{"compound": "BaPd4Pt3Sn12Y4", "space_group": "Cmmm", "method": "ML-r2SCAN meta-GGA", "Drude plasma frequency [eV]": 3.31}
{"compound": "double-layer TaFe2Te3", "method": "ML-r2SCAN+rVV10", "remark": "this method failed a lab check", "W_sep [J/m2]": 0.340}